Surrogate-model predictions

Compound	Space group	System	Method	Result
bixbyite In2O3	Ia-3	S_O-V_In complex	surrogate HSE06	binding energy (positive if they attract) (between neutral defects) 3.33 eV
beta-Si3N4	P63/m	nearest-neighbor pair of Y at a Si site and Sr at a Si site	surrogate HSE06	association energy for Sr_Si(0) + Y_Si(-1) → Sr_Si–Y_Si(-1) 0.86 eV
crystalline InGaZnO4, with Ga and Zn ordered in rows	-	one Li atom in place of a host Zn atom in the first coordination shell of the Si-on-Zn substitution	surrogate HSE06	binding energy at E_F = mid-gap 0.87 eV
3C-SiC	F-43m	complex of Al replacing a C atom and B in place of one Si atom	ML-predicted HSE06	binding energy when E_F lies at the valence band's top 2.54 eV
diamond-cubic Ge	Fd-3m	interstitial Ge next to interstitial vanadium (V, which isn't a vacancy)	estimated DFT-HSE06	binding energy (positive if they attract) (Ge_i(0) + vanadium_i(+1) → Ge_i–vanadium_i(+1)) 1.42 eV
Si2N2O	Cmc21	single Si vacancy and one Be atom in an interstitial position on neighbouring sites	ML-predicted HSE06	binding energy (positive if they attract) (between neutral defects) 7.74 eV
ceria (CeO2)	Fm-3m	extra H atom between lattice sites paired with one Li atom in place of a host Ce atom at nearest-neighbour distance	surrogate HSE06	binding energy for Li_Ce(+1) + H_i(+1) → Li_Ce–H_i(+2) 0.72 eV
rhombohedral LaAlO3	-	Sb_La substitutional defect directly beside a single H interstitial	estimated HSE06	binding energy when E_F lies at the conduction band's bottom 0.77 eV
tetragonal GeO2	-	Se substituting for O adjacent to the Mn interstitial	ML-predicted HSE06	pair binding energy at total charge +2 0.25 eV
α-Al2O3	-	substitutional Li on the Al site paired with Li occupying one Al site at nearest-neighbour distance	surrogate HSE06	binding energy (positive if they attract) (Fermi level at the valence band's top) 0.31 eV
beta-Ga2O3	-	As_Ga-Ge_Ga pair	ML-estimated HSE06	binding energy (positive if they attract) (As_Ga(+2) + Ge_Ga(+1) → As_Ga–Ge_Ga(+3)) -0.66 eV
rutile SnO2	-	extra Mn atom between lattice sites as a nearest neighbour of the Si_Sn substitutional defect	ML-predicted HSE06	defect-pair binding energy for Si_Sn(0) + Mn_i(+4) → Si_Sn–Mn_i(+4) 1.09 eV